Task: estimate the ML-HSE06 result for glassy Si20.9Al7.4La5Ti2.1O64.6 (remark: a learned potential made the glass).
Answer: predicted energy gap including band tails 4.99 eV

Task: estimate the ML-HSE06 result for glassy GaGeTeSe (atomic ratio Ga:Ge:Te:Se = 9:20:48:23) (remark: a learned potential made the glass).
Answer: predicted electronic gap not counting tail states 1.46 eV